{"compound": "hexagonal Y₂ZrZn₆", "space_group": "P6/mmm", "method": "ML-DFT-r2SCAN", "bulk modulus [GPa]": 84}
{"compound": "monoclinic Bi₂Ge₂O₇", "space_group": "C2/m", "method": "ML-DFT-r2SCAN", "sub-bandgap reflectance": 0.125}
{"compound": "monoclinic Sc₃Au₃RhGe₂", "space_group": "Cm", "method": "ML-DFT-r2SCAN", "ω_p,max [eV]": 3.79}
{"compound": "monoclinic Nb₂Co₃AgGaSi", "space_group": "P2₁", "method": "ML-DFT-r2SCAN", "maximum on-site magnetic moment [μ_B]": 1.27}
{"compound": "melt-quenched amorphous Ge₀.₇Mg₀.₃O₀.₇₄₆N₀.₆₃₆", "method": "ML-r2SCAN with HSE06's shift", "remark": "a learned potential made the glass; this method failed a lab check", "n(633 nm)": 1.989}
{"compound": "monoclinic V₃O₇F", "space_group": "Cm", "method": "ML-DFT-r2SCAN", "max. longitudinal piezo coefficient d [pC/N]": 25.5}
{"compound": "Hf12Zr18Zn5C5", "space_group": "P3m1", "method": "ML-DFT-r2SCAN", "ρ_calc [g cm⁻³]": 8.85}
{"compound": "Sc4FeOS6", "space_group": "Cm", "method": "ML-DFT-r2SCAN", "equivalent Debye temperature for the first phonon frequency moment [K]": 450}